Output of a DFT surrogate for materials that may not exist (not calculations):

SrIrAs in I41md
functional: ML-r2SCAN
unscreened free-carrier plasma energy ħω_p: 2.70 eV

orthorhombic KBH$_4$ in #40
functional: ML-HSE06
predicted E$_g$ (with SOC): 7.35 eV

PtReP2O6 in P1
functional: ML-r2SCAN+U+rVV10
total magnetic moment per atom: 0.000 μ_B/atom

Y2Mg3Ga2Ge2Rh3 in P4/mmm
functional: ML-r2SCAN
interband imaginary permittivity ε″ at 0.75 eV: 34.1

orthorhombic V$_{14}$InPd$_9$Ru$_{10}$W$_2$ in #69
functional: ML-r2SCAN
imaginary part of the relative permittivity at 633 nm: 37.4

trigonal AlFe$_3$Sn$_{14}$B$_7$Rh$_{16}$ in #162
functional: ML-r2SCAN
average interband ε₂ between 800 and 2500 nm: 36.3

tetragonal RuPtGa$_2$ in #123
functional: ML-r2SCAN
reflectance at 633 nm: 49.5 %

tetragonal LaSnP in #129
functional: ML-r2SCAN+rVV10
reflectance at 550 nm: 36.6 %

cubic Ca$_2$Pt$_2$O$_7$ in #227
functional: ML-r2SCAN
atomic volume: 12.0 Å^3/atom

hexagonal In$_2$NiP$_2$ in #194
functional: ML-r2SCAN
interband imaginary permittivity ε″ at 0.5 eV: 18.3

triclinic C$_9$H$_9$TcO$_4$ in #2
functional: ML-r2SCAN+rVV10
band gap pressure coefficient: -38 meV/GPa

monoclinic FeHg$_2$AlSe$_4$(010) surface in #4
functional: ML-r2SCAN
predicted surface bandgap E$_g$: 0.67 eV

monoclinic Li$_6$LaSb$_3$ in #12
functional: ML-r2SCAN+rVV10 and r2SCAN
band strength A of the most intense IR absorption: 828 km/mol

C7H6NNaO3P2 in P212121
functional: ML-r2SCAN+rVV10 shifted to the HSE06 gap
threshold energy for direct absorption of 1 per micrometer: 4.99 eV

monoclinic PtAuSb$_4$ in #14
functional: ML-r2SCAN
minimum Drude plasma frequency over polarization directions: 3.88 eV

rhombohedral HgW$_2$Te$_4$ in #166
functional: ML-r2SCAN+rVV10
total magnetic moment per atom: 0.000 μ_B/atom